Crystal, Symmetry, Theory, Result
Br4 Ga1 Tl2 V1, P2/m, ML-r2SCAN+rVV10, hole mass 1.03 m_0
Ba1 F6 Na2 Ni1, P2₁/c, ML-r2SCAN+U, hole mass 21.4 m_0
Cs1 F1 Se1 Tl2, P2₁/m, ML-r2SCAN+rVV10, hole mass 0.73 m_0
Ca1 Mn2 N3, P2/c, ML-r²SCAN, hole mass 1.87 m_0
Ag6 Fr1 K1 P4 Rb4, R3̄m, ML-r2SCAN+rVV10, hole mass 1.17 m_0
Si(NH₃)₂F₄·2NH₃, Cmce, ML-r2SCAN+rVV10, hole mass 4.4 m_0
C8H12CuP6O6, P-1, ML-r2SCAN+rVV10, hole mass 11.6 m_0
K2Hg2Sb4H5N2Cl7, C2/m, ML-r2SCAN+rVV10, hole mass 1.33 m_0
Sr3CaNd2Mo4O16, Cmme, ML-r2SCAN+U, hole mass 2.32 m_0
Ba2AlO3F, I4mm, ML-r²SCAN, hole mass 1.43 m_0
Be1 K2 O2, P2₁/c, ML-r²SCAN, hole mass 14.8 m_0
C9Rb12BrN3O4Te, P-1, ML-r2SCAN+rVV10, hole mass 9.9 m_0
Ba1 F6 Mo1, R3̄, ML-r2SCAN+U, hole mass 18.8 m_0
Co1 O4 Sc2, P3m1, ML-r2SCAN+U, hole mass 9.2 m_0
Ga1 P1 S1 Zn1, Pmm2, "ML-r2SCAN+rVV10, without spin-orbit coupling, averaged at 300 K, over all directions", ⟨mh*⟩ 0.39 m_0
Rb2NaHoF6, Fm-3m, ML-r²SCAN, hole mass 7.6 m_0